Approximate values: calculated results with some random noise added.

At the approximate r²SCAN level, the minimum segregation energy for Mo in the Co matrix (T = 400 K) is -0.58 eV.
For Zn in the Ti matrix (T = 750 K), the minimum segregation energy expected from approximate r²SCAN is -0.3 eV.
Next is Mg in the Cu matrix (T = 400 K), where approximate r²SCAN puts the minimum segregation energy at -0.47 eV.
Property: minimum segregation energy; system: Br in the Co matrix (T = 550 K); approximate r²SCAN value: -1.76 eV.
[approximate r²SCAN] The minimum segregation energy for sulfur in hexagonal close-packed cobalt at 700 K is -0.68 eV.
For the minimum segregation energy for Al in the Ag matrix (T = 450 K), the approximate r²SCAN value is -0.52 eV.
The minimum segregation energy for S in Ir at 650 K, according to approximate r²SCAN, is -2.0 eV.
With the approximate r²SCAN functional, the minimum segregation energy for P in the Pt matrix (T = 800 K) works out to -2.17 eV.
Approximate r²SCAN | W in the Cu matrix (T = 400 K) | minimum segregation energy | about -0.46 eV
For reference, the approximate r²SCAN minimum segregation energy for In in the Pt matrix (T = 850 K) is -0.27 eV.
In approximate r²SCAN, the minimum segregation energy associated with Cd in the Au matrix (T = 850 K) is about -0.2 eV.
At the approximate r²SCAN level, the minimum segregation energy for Mn in the Ru matrix (T = 600 K) is -0.52 eV.
Using approximate r²SCAN, we find that the minimum segregation energy for Be in the Cu matrix (T = 400 K) is -0.66 eV.
Approximate r²SCAN minimum segregation energy for H in the Ni matrix (T = 550 K): -0.07 eV.
The value we adopt for the approximate r²SCAN minimum segregation energy of S in the Co matrix (T = 700 K) is -1.94 eV.
